orthorhombic K2CaCdP2 [Ibam] by ML-r²SCAN+rVV10 shifted to the HSE06 gap => efficiency of an ideal solar cell 0.5 μm thick by direct absorption 18.0 %
CaEu(OH)2Cl2 [P3m1] by ML-r²SCAN shifted to the HSE06 gap => efficiency of an ideal solar cell 0.5 μm thick by direct absorption 4.8 %
SrGa2TiO6 [C2/c] by ML-r²SCAN shifted to the HSE06 gap => efficiency of an ideal solar cell 0.5 μm thick by direct absorption 0.0 %
triclinic Rb2LuSiF6 [P-1] by ML-r²SCAN+U shifted to the HSE06 gap => efficiency of an ideal solar cell 0.5 μm thick by direct absorption 2.7 %
monoclinic Mg2InAlF8 [C2/m] by ML-r²SCAN shifted to the HSE06 gap => efficiency of an ideal solar cell 0.5 μm thick by direct absorption 0.0 %
tetragonal AgAuCa2Te4 [I-4] by ML-r²SCAN+rVV10 shifted to the HSE06 gap => efficiency of an ideal solar cell 0.5 μm thick by direct absorption 25.6 %
Na2CaMoO4 [Pmn21] by ML-r²SCAN shifted to the HSE06 gap => efficiency of an ideal solar cell 0.5 μm thick by direct absorption 9.4 %
tetragonal FrBa4P3 [P4/mmm] by ML-r²SCAN shifted to the HSE06 gap => efficiency of an ideal solar cell 0.5 μm thick by direct absorption 23.5 %